Estimated by a model fitted to DFT

crystal, functional, remark, work of separation W_sep [J/m2]
OsP₂(010) [Pnnm] on SiO₂(101) [I4̄2d], estimated r²SCAN+rVV10, -, 1.9
Mn₂Au(001) [I4/mmm] on Ag₂O(100) [Pn3̄m], estimated r²SCAN+rVV10, this method failed a lab check: work of separation, 3.5
KTaO₃(110) [Pm3̄m] on ZnGeAs₂(110) [I4̄2d], estimated r²SCAN+rVV10, -, 1
Fm-3m Ag(110) on Pnma Nb2C(201), estimated r²SCAN+rVV10, -, 2.6
NbAs(001) [I4₁md] on Ru(0001) [P6₃/mmc], estimated r²SCAN+rVV10, -, 5.3
NdHg(110) [Pm3̄m] on CoSi(110) [P2₁3], estimated r²SCAN+rVV10, -, 2.5
CoPt(001) [P4/mmm] on Ba₃TiS₅(001) [I4/mcm], estimated r²SCAN+rVV10, this method failed a lab check: work of separation, 1.2
P63/mmc Nb2AlC(0001) on R-3m GaGeTe(0001), estimated r²SCAN+rVV10, this method failed a lab check: work of separation, 1.6
Ru₅Si₃(010) [Pbam] on IrO₂(100) [P4₂/mnm], estimated r²SCAN+rVV10, -, 3.5
CoGa₃(001) [P4₂/mnm] on NbAs(101) [I4₁md], estimated r²SCAN+rVV10, -, 2.6
Ce(001) deposited on Li₂SiO₃(100) (lithium metasilicate structure), estimated r²SCAN+rVV10, this method failed a lab check: a work of adhesion's change between two substrates, 0.9
NbPd₃(112) [I4/mmm] on YbHg(110) [Pm3̄m], estimated r²SCAN+rVV10, -, 2.9